uzonite (tetraarsenic pentasulfide), tin on the arsenic site by an ML model of the study of a defect (r2SCAN+rVV10, against HSE06's band edges) (remark: further charges may be stable) -> E_form (mid-gap Fermi level, growth conditions favoring the defect) 1.00 eV